Task: estimate the ML-r²SCAN+rVV10 result for glassy Sc0.42P0.32Hf0.26O1.95 (remark: a learned potential made the glass).
Answer: density 4.76 g/cm3